Calculated results with some random noise added

Compound & Space group & Case & Method & Remark & Result \\
\hline
monoclinic HfO$_2$ & P2$_1$/c & Va$_\text{O}$–Mg$_\text{Hf}$ center & approximate HSE06 & - & ε(0/−) − E$_v$ 4.18 eV \\
theta-Al$_2$O$_3$ & - & N$_\text{O}$–Mg$_\text{Al}$ center & approximate HSE06 & - & pairing energy for E$_F$ at midgap (positive means attraction) -0.85 eV \\
Si & - & gallium diffusing interstitially, 1+ charge state & approximate r2SCAN & - & migration barrier in all three dimensions 1.12 eV \\
ordered Hf$_{0.5}$Zr$_{0.5}$O$_2$ & Pc & Ti$_\text{Hf}$–Al$_\text{Zr}$ center, ordered alloy phase & approximate HSE06 & - & pairing energy for Al$_\text{Zr}^{0}$ + Ti$_\text{Hf}^{0}$ → (Al$_\text{Zr}$-Ti$_\text{Hf}$)$^{0}$ (positive means attraction) 0.15 eV \\
cubic diamond (C) & - & N$_\text{C}$–Mg$_\text{C}$ center & approximate HSE06 & - & pairing energy for E$_F$ at midgap (positive means attraction) 4.95 eV \\
α-quartz SiO2 & P3221 & B on Si's site next to N on O's site & approximate HSE06 & - & ε(0/−) − E$_v$ 3.23 eV \\
4H-SiC & P6$_3$mc & Va$_\text{Si}$–Cl$_\text{C}$ center & approximate HSE06 & - & E$_c$ − ε(0/−) 1.49 eV \\
GaAs & - & vacancy-assisted diffusion of substitutional tin on gallium sites, 2- charge state & approximate r2SCAN & - & migration barrier in all three dimensions 2.29 eV \\
β-Si$_3$N$_4$ & - & P$_\text{Si}$–P$_\text{Si}$ center & approximate HSE06 & some electrons of P_Si–P_Si(-4) may be the host's own; P_Si–P_Si(-4) may not be converged; P_Si–P_Si(-6) may not be converged; some electrons of P_Si–P_Si(-6) may be the host's own & ε(4−/6−) − E$_v$ 5.6 eV \\
β-Ga2O3 & C2/m & Cl on O's site next to Mg on Ga's site & approximate HSE06 & - & pairing energy for E$_F$ at midgap (positive means attraction) 0.93 eV \\
monoclinic ZrO$_2$ & - & Ga$_\text{Zr}$–F$_\text{O}$ center & approximate HSE06 & the host may rearrange around F_O–Ga_Zr(+2); the host may rearrange around Ga_Zr(+1) & pairing energy for F$_\text{O}^{+}$ + Ga$_\text{Zr}^{+}$ → (F$_\text{O}$-Ga$_\text{Zr}$)$^{2+}$ (positive means attraction) -0.16 eV \\
AlN & - & Ga$_\text{Al}$–Be$_\text{Al}$ center & approximate HSE06 & - & pairing energy for Be$_\text{Al}^{0}$ + Ga$_\text{Al}^{0}$ → (Be$_\text{Al}$-Ga$_\text{Al}$)$^{0}$ (positive means attraction) -0.36 eV \\
zinc-blende CdTe & F-43m & Ag on Cd's site next to As on Te's site & approximate HSE06 & the host may rearrange around As_Te(+1) & pairing energy for Ag$_\text{Cd}^{0}$ + As$_\text{Te}^{+}$ + h⁺ → (Ag$_\text{Cd}$-As$_\text{Te}$)$^{2+}$ (positive means attraction) 0.54 eV \\
GaN & - & Si$_\text{Ga}$–Ge$_\text{Ga}$ center & approximate HSE06 & - & pairing energy for Ge$_\text{Ga}^{+}$ + Si$_\text{Ga}^{+}$ → (Ge$_\text{Ga}$-Si$_\text{Ga}$)$^{2+}$ (positive means attraction) -0.29 eV \\
h-BN & P6$_3$/mmc & O$_\text{N}$–C$_\text{N}$ center & approximate HSE06 & - & ε(+/0) − E$_v$ 1.35 eV \\
hafnon (HfSiO$_4$) & - & H$_\text{i}$–Va$_\text{Hf}$ center & approximate HSE06 & the host may rearrange around v_Hf–H_i(+1) & ε(+/−) − E$_v$ 1.57 eV \\